Machine-learning estimates for materials that may not exist

Formula, Space group, Case, Theory, Remark, Result
As3O, "P6_3/mcm, no. 193", -, ML-r2SCAN, -, shear modulus μ 13 GPa
NiMgS3, "P2_1/m, no. 11", "V_Ni^{0}, Ni-rich", ML-r2SCAN+U, -, ΔEf 1.9 eV
In3Rh2Se, "Fd-3m, no. 227", -, ML-r2SCAN, -, average linear thermal expansivity at T = 300 K 13 ppm/°C
Nd2Zr2O7, Fd-3m, -, ML-r2SCAN, -, average linear thermal expansivity at T = 300 K 11 ppm/°C
amorphous Nb0.7Sn0.3O2.35 on GaN, -, -, ML-r2SCAN with hybrid band edges, a learned potential made the glass; this method failed a lab check, CBM of the insulator relative to the semiconductor 0.6 eV
GaFeRu2, "Fm-3m, no. 225", "gallium–iron anti-site defect pair, charge: 0", ML-r2SCAN, -, close anti-site pair energy 0.3 eV
film of antimony(0001) on Al-terminated Ti2AlN(0001), -, -, ML-r2SCAN+rVV10, this method failed a lab check, reversible work per unit area to separate the interface into two free surfaces 0.8 J/m²
Co4V6Si9H8, "P2/m, no. 10", -, ML-r2SCAN, -, incompressibility 178 GPa
Ca6TiO8, Fm-3m, -, ML-r2SCAN, without LO-TO splitting, ω_max(Γ) 573 cm⁻¹
Ta7Nb4Mo2, C2, -, ML-r2SCAN, -, ΔHf 0.0 eV per atom
Pt4Pd8Cu6In9La15, "I4/mmm, no. 139", -, ML-r2SCAN, -, predicted VBM–CBM gap 0.0 eV
I4/mcm Zr2Si(101) on I-4 Cu2ZnSnSe4(100), -, -, ML-r2SCAN+rVV10 with HSE06 band edges, this method failed a lab check, n-type barrier height 0.1 eV